# Properties predicted by machine learning for real and hypothetical materials

Compound; Space group; Theory; Predicted VBM–CBM gap [eV]
KNa(LuF4)2; P-3m1; ML-HSE; 8.7